Mg14Cd4Ni3Te14Se4 in C2, #5 by ML-r2SCAN+rVV10 => formation energy from the elements -0.8 eV/atom
Mn2CuAg4 in I4/mmm, #139 by ML-r2SCAN meta-GGA => formation energy from the elements 0.1 eV/atom
Ca3AgHClF3 in Imm2, #44 by ML-r2SCAN+rVV10 => formation energy from the elements -2.7 eV/atom
Lu3As2PSe3 in Pnma, #62 by ML-r2SCAN+rVV10 => formation energy from the elements -1.5 eV/atom
Rb2WF6 in P2_1/c, #14 by ML-r2SCAN meta-GGA => formation energy from the elements -2.9 eV/atom
LiHf3Zn4Ni4Pd4 in R-3m, #166 by ML-r2SCAN meta-GGA => formation energy from the elements -0.5 eV/atom
Zr4SiGeO12 in P21 by ML-r2SCAN meta-GGA => formation energy from the elements -3.3 eV/atom
Ca3Si2In4 in I-4m2 by ML-r2SCAN+rVV10 => formation energy from the elements -0.4 eV/atom
AgMg19Ge20N40 in P1, #1 by ML-r2SCAN meta-GGA => formation energy from the elements -0.6 eV/atom
Cr2Ni6Pd in C2/m, #12 by ML-r2SCAN meta-GGA => formation energy from the elements 0.1 eV/atom
C9H8N2S in P4_3, #78 by ML-r2SCAN+rVV10 => formation energy from the elements 0.0 eV/atom
La2TiW3 in Immm, #71 by ML-r2SCAN meta-GGA => formation energy from the elements 0.2 eV/atom
C15H19FW4 in P-1, #2 by ML-r2SCAN+rVV10 => formation energy from the elements -0.1 eV/atom
FeCuAsI in P2_1/c, #14 by ML-r2SCAN+rVV10 => formation energy from the elements -0.1 eV/atom
K2BiPaO6 in Cccm, #66 by ML-HSE06 hybrid DFT => formation energy from the elements -2.1 eV/atom
Co4SnSi in R-3c, #167 by ML-DFT (PBEsol) => formation energy from the elements -0.2 eV/atom